Approximate values from a learned model:

When NbV₂Au₂ in No. 139 is calculated with ML-r2SCAN meta-GGA, the reflectance (450 nm) is 57.0 %.